Machine-learning estimates, not calculations

According to estimated r2SCAN+rVV10, a Sr2Ta2O7 (010)/Si (110) stack has a work of separation per unit area of 1.14 J/m². According to estimated r2SCAN+rVV10, a PdSe (001)/SnF4 (001) stack has a work of separation per unit area of 0.31 J/m². At the estimated r2SCAN+rVV10 level, an YCu5 (11-21)/TiH2 (101) stack shows a work of separation per unit area of 2.21 J/m². According to estimated r2SCAN+rVV10, a Sc5Si3 (10-10)/MgBr2 (0001) stack (remark: this method failed a lab check: work of separation) has a work of separation per unit area of 0.43 J/m². According to estimated r2SCAN+rVV10, a Ti8C5 (01-15)/WP2 (010) stack has a work of separation per unit area of 2.95 J/m². According to estimated r2SCAN+rVV10, a ZrIr3 (100)/InGa3N4 (010) [wurtzite (11-20)] stack (remark: this method failed a lab check: work of separation) has a work of separation per unit area of 3.9 J/m². At the estimated r2SCAN+rVV10 level, a ScPt (111)/Pt3Si (110) stack shows a work of separation per unit area of 3.74 J/m². At the estimated r2SCAN+rVV10 level, a NbO (100)/LaOF (101) stack (remark: this method failed a lab check: work of separation) shows a work of separation per unit area of 1.1 J/m². At the estimated r2SCAN+rVV10 level, a PaAs2 (001)/Ga (111) stack shows a work of separation per unit area of 1.24 J/m². According to estimated r2SCAN+rVV10, Ga (010)/CaMoO4 (112) (scheelite structure) (remark: this method failed a lab check: a work of adhesion's change between two substrates) has an interface separation energy of 0.62 J/m². At the estimated r2SCAN+rVV10 level, a LuRh2 (110)/RuAl (111) stack shows a work of separation per unit area of 4.63 J/m². According to estimated r2SCAN+rVV10, a Ba3As2O8 (0001)/CaMg2As2 (0001) stack has a work of separation per unit area of 0.6 J/m². According to estimated r2SCAN+rVV10, a Ti (0001)/NbSe2 (0001) stack has a work of separation per unit area of 3.02 J/m². According to estimated r2SCAN+rVV10, a Na2O (111)/trigonal La2O3 (01-11) stack has a work of separation per unit area of 0.71 J/m². According to estimated r2SCAN+rVV10, a PdCoO2 (01-12)/CuSbS2 (001) stack (remark: this method failed a lab check: work of separation) has a work of separation per unit area of 1.11 J/m². According to estimated r2SCAN+rVV10, a Nb2GaC (0001)/Pd2Si (0001) stack has a work of separation per unit area of 4.32 J/m².